{"compound": "Hf₅Ge₃/AlGaAs₂ (001) interface", "method": "ML-r²SCAN with HSE06 band edges", "remark": "this method failed a lab check", "barrier height Φ_Bn [eV]": 0.85}